Output of a DFT surrogate:

Calculations on a TiGa$_3$ contact to AlGaSb$_2$ (001) with ML-r2SCAN yield an interfacial energy σ of 1.08 J/m^2.
With ML-r2SCAN, we obtain for CrSi on ZnO(10-10) an interfacial energy σ of 1.47 J/m^2.
Calculations on Y3Au2 on AlP(110) with ML-r2SCAN yield an interfacial energy σ of -0.57 J/m^2.
With ML-r2SCAN, we obtain for a Ti$_2$Ga$_3$ contact to ZnO (0001) an interfacial energy σ of -1.92 J/m^2.
With ML-r2SCAN, we obtain for a VRh contact to β-Ga$_2$O$_3$ (010) an interfacial energy σ of 0.62 J/m^2.
Calculations on a Sn contact to CdSe (0001) with ML-r2SCAN yield an interfacial energy σ of 0.22 J/m^2.
With ML-r2SCAN, we obtain for a TaMoN contact to AlN (10-10) an interfacial energy σ of 1.06 J/m^2.
Calculations on an IrO$_2$ contact to BeTe (001) with ML-r2SCAN yield an interfacial energy σ of -3.63 J/m^2.
With ML-r2SCAN, we obtain for an IrO$_2$ contact to CdZnTe$_2$ (110) an interfacial energy σ of -0.52 J/m^2.
With ML-r2SCAN, we obtain for a Nb$_3$Au contact to Ga$_2$AsSb (001) an interfacial energy σ of 0.56 J/m^2.
Calculations on a TiAl$_3$ contact to Cd$_2$SeTe (110) with ML-r2SCAN yield an interfacial energy σ of 0.97 J/m^2.
With ML-r2SCAN, we obtain for a ZrC contact to InP (110) an interfacial energy σ of 0.25 J/m^2.
Calculations on a Sc$_5$Sn$_3$ contact to 6H-SiC (0001) with ML-r2SCAN yield an interfacial energy σ of 1.45 J/m^2.
With ML-r2SCAN, we obtain for a Zr$_3$In contact to GaSb (110) an interfacial energy σ of -0.02 J/m^2.
With ML-r2SCAN, we obtain for a ScAs contact to GaP (110) an interfacial energy σ of 0.62 J/m^2.
With ML-r2SCAN, we obtain for ScAl3 on AlN(0001) an interfacial energy σ of 1.77 J/m^2.
Calculations on a LaSi contact to AlN (10-10) with ML-r2SCAN yield an interfacial energy σ of 1.62 J/m^2.
Calculations on MoIr on CdSe(10-10) with ML-r2SCAN yield an interfacial energy σ of 1.48 J/m^2.
With ML-r2SCAN, we obtain for Nb on H-terminated diamond(001) an interfacial energy σ of 2.54 J/m^2.
With ML-r2SCAN, we obtain for a Ga contact to c-BN (001) an interfacial energy σ of 4.28 J/m^2.
With ML-r2SCAN, we obtain for V2C on 4H-SiC(000-1) an interfacial energy σ of 2.71 J/m^2.
Calculations on an ErS contact to Si (111) with ML-r2SCAN yield an interfacial energy σ of 0.55 J/m^2.
Calculations on a ZrSi$_2$ contact to GaN (0001) with ML-r2SCAN yield an interfacial energy σ of 0.62 J/m^2.
With ML-r2SCAN, we obtain for a HfC contact to In$_2$AsP (110) an interfacial energy σ of 0.70 J/m^2.